These calculated values have been blurred a little, so none is exact.

Approximate r²SCAN predicts the top of the highest hop in which the guest moves for In migration by the vacancy mechanism in Cu (Fm-3m, fcc, on Cu's site, paired with a vacancy of Cu) to be about 0.3 eV.
Turning to an O vacancy neighboring a Nb atom occupying a Ti lattice site in rutile titania (No. 136) (remark: sensitive to the host's soft mode), the approximate HSE binding energy (positive if they attract) (between neutral defects) amounts to about 0.0 eV.
[approximate HSE] The binding energy (positive if they attract) (between neutral defects) for Ge on Si's site next to interstitial O in 4H-SiC (P63mc) is about 0.2 eV.
The approximate r²SCAN result for the metastable transition level above valence band (+8/+7) of an O vacancy neighboring a C atom occupying an O lattice site in monoclinic zirconium oxide (remark: C_O–v_O(+8) is lower with its parts further apart; the host may rearrange around C_O–v_O(+8); C_O–v_O(+8) may not be converged) is about 1.70 eV.
Turning to the S–vacancy pair moving on the P sublattice in zinc-blende gallium(III) phosphide (q = -2), the approximate r²SCAN migration barrier (in all three dimensions) amounts to 2.9 eV.
Within the approximate HSE approximation, the energy relative to the main interface site (in place of In, in the interior of In0.25Ga0.75N) for magnesium substituted for gallium or indium at the interface between In$_{0.25}$Ga$_{0.75}$N and the GaN(0001) substrate (2.85×10¹⁴ cm⁻²) takes the value about 0.02 eV.
Turning to As substituting for N at the AlN/GaN(0001) heterointerface (0.71×10¹⁴ cm⁻²), the approximate r²SCAN segregation energy (from the interior of AlN) amounts to -1.52 eV.
Result for a Ga vacancy neighboring an Al atom occupying a Zn lattice site in InGaZnO$_{4}$ (indium gallium zinc oxide) (No. 10, modeled as an ordered alloy) (remark: the host may rearrange around Al_Zn–v_Ga(+1); Al_Zn–v_Ga can rearrange into a lower defect), approximate HSE level, metastable transition level below conduction band (+1/0): 1.63 eV.
Approximate HSE | C on O's site next to a vacancy of O in monoclinic ZrO2 (P21/c) | metastable transition level below conduction band (+5/+4) | 2.45 eV
For diffusion of interstitial Mn in rutile germanium oxide (q = +3, unpaired electrons: 4), approximate r²SCAN gives the upper bound on the migration barrier (in all three dimensions) as about 1.73 eV.
For the top of the highest hop in which the guest moves for the vanadium–vacancy pair moving on the Ta sublattice in rock-salt tantalum monocarbide (remark: The lowest form has the vacancy as far from the guest as the definition allows, so they may repel, and be kept together only by the definition), the approximate r²SCAN value is about 4.13 eV.
Question: For H in an interstitial position neighboring an As atom occupying a Si lattice site in alpha-quartz silicon dioxide (No. 154), what is the transition level above valence band (0/-2) in approximate r²SCAN? Answer: about 5.4 eV.
The approximate PBE0 functional places the binding energy (positive if they attract) (Mg_Hf(-2) + Si_Hf(0) → Mg_Hf–Si_Hf(-2)) for a Si atom occupying a Hf lattice site neighboring a Mg atom occupying a Hf lattice site in ordered Hf$_{0.5}$Zr$_{0.5}$O$_{2}$ (No. 7, modeled as an ordered alloy) at 0.38 eV.
If approximate r²SCAN+rVV10 with HSE06 band edges is used for the Ba$_{2}$ZrO$_{4}$(001) [I4/mmm]/Y$_{2}$Ge$_{2}$O$_{7}$(001) [P4$_{3}$2$_{1}$2] interface, the resulting conduction offset (film less substrate) is 0.42 eV.
